Machine-learning estimates, not calculations

When an extra Ni atom between lattice sites directly beside interstitial Be in sapphire (Al2O3) is calculated with ML-HSE06 (remark: shallow levels aren't counted), the energy of the +2/0 transition above the valence band top is 5.77 eV.

We ran estimated HSE06 on a single Cd atom replacing Ga and an interstitial Ga atom on neighbouring sites in monoclinic Ga2O3 (remark: shallow levels aren't counted) and found that its transition level above valence band (+2/0) is 4.1 eV.

When Ta on C's site next to interstitial C in 4H-SiC is calculated with surrogate HSE06 (remark: shallow levels aren't counted), the 0/-1 charge-state transition energy above the VBM is 2.08 eV.

When the Nb_Hf-Fe_i complex in monoclinic HfO2 is calculated with ML-predicted HSE06 (remark: shallow levels aren't counted), the transition level for 0/-1 relative to the VBM is 4.45 eV.